Machine-learning estimates, not calculations

| Compound | Method | Remark | Ideal work of separation (W$_{sep}$) [J m⁻²] |
|---|---|---|---|
| Pm-3m HoTl(111) on Pmmn RuB2(001) | ML-estimated r2SCAN+rVV10 | - | 3.46 |
| orthorhombic ZrGe$_2$(010) on monoclinic Pt$_3$Si(10$\bar{1}$) | ML-estimated r2SCAN+rVV10 | - | 3.35 |
| tetragonal Hf$_5$Te$_4$(110) on rhombohedral Sb(0001) | ML-estimated r2SCAN+rVV10 | - | 0.54 |
| F-43m BeS(110) on P-4m2 InGaAs2(100) [zincblende (110)] | ML-estimated r2SCAN+rVV10 | - | 0.25 |
| Fm-3m Rh(110) on P-6m2 NbN(10-12) | ML-estimated r2SCAN+rVV10 | - | 5.25 |
| Pnma TiSi(110) on F-43m BAs(110) | ML-estimated r2SCAN+rVV10 | this method failed a lab check: work of separation | 1.6 |
| AlB2-type ThNi$_2$(10$\bar{1}$0) on bcc V(100) | ML-estimated r2SCAN+rVV10 | - | 5.04 |
| orthorhombic BaPd(010) on α2-Ti$_3$Al(10$\bar{1}$0) | ML-estimated r2SCAN+rVV10 | - | 1.88 |